Estimates from a network trained on simulations for known or invented materials

melt-quenched amorphous Hf-Mg-Zr-O (cation ratio Hf:Mg:Zr = 50:40:10) by ML-r2SCAN+rVV10 (remark: a learned potential made the glass) => ΔE_form -3.48 eV per atom
melt-quenched amorphous arsenic-tellurium-selenium (20 at.% As, 64 at.% Te and 16 at.% Se) by ML-r2SCAN+D3 (remark: a learned potential made the glass) => estimated band gap Eg excluding band-tail states 1.00 eV
C₁₃H₂₀O₅ (P2₁) by ML-r2SCAN+rVV10 => ΔHf -0.33 eV per atom
Gd₄Zr₆Ti₉O₃₆ (Amm2) by ML-r²SCAN (remark: without LO-TO splitting) => ω_max(Γ) 829 1/cm
Fm-3m TiN(100)/I-43m Li₃NbO₄(110), fit 2 by ML-r2SCAN+rVV10 (remark: this method failed a lab check) => work of separation 0.99 J/m2
Pd₃Zn₂₃ (P-6) by ML-r²SCAN => bulk elastic modulus 109 GPa
amorphous YSmO₃ deposited on InGaAs₂ by ML-r2SCAN with hybrid band edges (remark: a learned potential made the glass; this method failed a lab check; 4f levels left out) => conduction band offset (CBO, YSmO₃ relative to InGaAs₂) 2.47 eV
(010)-oriented ScNiGaGe₂ surface (Cmmm) by ML-r²SCAN => E_surf 1.08 J/m2
Na3Zn2AuO6 (C2/m) by ML-r2SCAN+U => elastic shear modulus 55 GPa
Ce₄MnCoN₆ (I-4m2) by ML-r²SCAN => estimated bandgap 0.00 eV
Zr₂Ga/Ga₂AsSb(110) Schottky contact by ML-r²SCAN => interfacial energy σ 0.09 J/m2
Fm-3m CaS(100) on R3m InSe(0001) by ML-r2SCAN+rVV10 (remark: this method failed a lab check) => work of separation 0.29 J/m2